| Formula | Symmetry | System | Functional | Lattice thermal conductivity without isotope scattering [W/(m·K)] |
|---|---|---|---|---|
| Ta4At3I9O4 | R3 | at 300 K | ML-r2SCAN+rVV10 | 1.85 |
| tetragonal Zn<sub>2</sub>SnSe<sub>4</sub> | I-42m, #121 | for T = 300 K | ML-r2SCAN+rVV10 | 6.5 |